These notes report only estimates from a machine-learned model of what the named methods would give, not calculations or measurements. Some random noise has been added.

Evaluating the dopant segregation energy (positive if the dopant prefers the semiconductor interior to every interface site) for substitutional Sn on the Si site in the interfacial region of NbH2/Si(110) (remark: an idealized interface) with estimated r2SCAN gives -0.24 eV.
The interfacial dopant segregation energy that estimated r2SCAN assigns to the B_i defect at the interface between Au (fcc) and Si(111) (remark: an idealized interface) is -1.9 eV.
Result for Be at a site normally held by Si at an interface site in the TaSn2/Si(001) stack (remark: an idealized interface), estimated r2SCAN level, bulk-to-interface transfer energy (dopant energy at the best interface site minus that in the semiconductor): -1.80 eV.
For Al on a host lattice site located at the SiGe(001)/Ni3Si boundary (remark: an idealized interface), the best-site segregation energy (interface minus semiconductor interior) expected from estimated r2SCAN is -0.8 eV.
Within the estimated r2SCAN approximation, the interface segregation energy (referenced to the dopant inside the semiconductor, negative if the best interface site attracts it) for the Na_i defect at the interface between amorphous Sc0.9Si0.1O1.55 and Ge(001) (remark: an idealized interface; a learned potential made the glass) takes the value about -3.8 eV.
For reference, the estimated r2SCAN interfacial segregation energy (energy at the preferred interface site, taking the semiconductor interior as zero) for YAu (relaxed from COD 1510318) on Si(110) with S on the Si sublattice at the interface (remark: an idealized interface) is -3.42 eV.
Method: estimated r2SCAN; property: segregation energy per dopant atom; structure: substitutional B on the Si site where PdTe (relaxed from COD 1538227) meets SiGe(001) (remark: an idealized interface); value: 0.0 eV.
The estimated r2SCAN result for the segregation energy (dopant energy at the best interface site minus that inside the semiconductor) of a single Pd interstitial where Ir2Si meets Ge(001) (remark: an idealized interface) is -1.34 eV.
[estimated r2SCAN] The best-site segregation energy for an extra Ta atom between lattice sites at the interface that Si(001) forms with Zr5Te4 (remark: an idealized interface) is -3.0 eV.
As for the Be-on-Ge substitution located at the Ge(001)/Sr boundary (remark: an idealized interface), the dopant segregation energy (positive if the dopant prefers the semiconductor interior to every interface site) with estimated r2SCAN comes out at -1.2 eV.
The estimated r2SCAN data give the solute segregation energy (energy with the dopant at its preferred interface site less that with it in the semiconductor) for C on a host lattice site at the interface of amorphous La2O3 on Ge(001) (remark: an idealized interface; a learned potential made the glass) as -1.8 eV.
Method: estimated r2SCAN; property: best-site segregation energy; structure: Zn on a host lattice site at the buried interface of IrO2-covered Si(110) (remark: an idealized interface); value: -1.3 eV.
The estimated r2SCAN result for the segregation energy (best interface site versus semiconductor bulk, negative values favour pile-up) of a substitutional Be atom at the interface of amorphous AlO1.29N0.14 on Si(001) (remark: an idealized interface; a learned potential made the glass) is -0.75 eV.
If you need the interfacial segregation energy for Ga occupying one Ge site at the interface between amorphous Lu0.8Nb0.2O1.7 and Ge(001) (remark: an idealized interface; a learned potential made the glass), estimated r2SCAN gives -0.21 eV.
